All values below are estimates from a machine-learned model of what the named method would give, not calculations or measurements. Some random noise has been added.

We consider silver(111)/titanium nitride (001) (rock salt type) with oxygen impurities at 1.3e15 cm⁻² between film and substrate (remark: this method has passed no lab check, and failed one on pairs that react), for which the ML-predicted r2SCAN+rVV10 impurity-modified work of separation is 1.16 J/m^2.
Modelling interstitial Co next to interstitial Co in zinc-blende SiGe (F-43m, an ordered alloy) with ML-predicted HSE06, one finds that the binding energy Eb (positive means attraction) for neutral pair from neutral constituents is about 1.0 eV.
With exchange and correlation described by ML-predicted r2SCAN, the interface segregation energy (lowest-energy interface site minus semiconductor bulk site) for the F_i defect at the silicon(100) face beneath a layer of a-Al2Hf2O7 (remark: an idealized interface; a learned potential made the glass) is -1.54 eV.
When molybdenum monocarbide (10-10) (tungsten carbide type) coated with rhenium(0001), with 9.8 carbon atoms per square nanometre at the boundary (remark: this method has passed no lab check, and failed one on pairs that react) is treated with ML-predicted r2SCAN+rVV10, the work of separation is 4.0 J/m^2.
If you need the binding energy E_b for neutral defects (> 0 is attractive) for Cd on Ge's site next to interstitial Mn in diamond-cubic Ge (Fd-3m), ML-predicted HSE06 gives 2.1 eV.
For the F<sub>i</sub>-W<sub>i</sub> complex in cubic BAs (F-43m), the pair binding energy (positive = bound) for neutral pair from neutral constituents expected from ML-predicted HSE06 is 1.7 eV.
For a pair made of a Cd-on-Si substitution and an Au-on-Si substitution in zinc-blende SiGe (ordered mixed crystal), we find the ML-predicted HSE06 pairing energy for neutral pair from neutral constituents (positive means attraction) to be 0.32 eV.
For the titanium interstitial at the junction of Ni5Ga3 (relaxed from COD 1523251) and silicon(100) (remark: an idealized interface), the minimum segregation energy (interface minus semiconductor interior, at the most favourable site) at the ML-predicted r2SCAN level of theory is about -1.83 eV.
The value we adopt for the ML-predicted r2SCAN dopant segregation energy (positive if the dopant prefers the semiconductor interior to every interface site) of an interstitial gold atom at the junction of HfGe and silicon(111) (remark: an idealized interface) is -2.5 eV.
According to ML-predicted HSE06, the binding energy E$_b$ (neutral pair from neutral constituents, positive means attraction) for La on Si's site next to Li on Si's site in zinc-blende SiGe (F-43m, an ordered alloy) equals 1.93 eV.
The ML-predicted HSE06 complex binding energy for neutral defects (isolated defects minus complex) for a nearest-neighbor Cl_Te–P_Te pair in cubic zinc telluride is 1.67 eV.
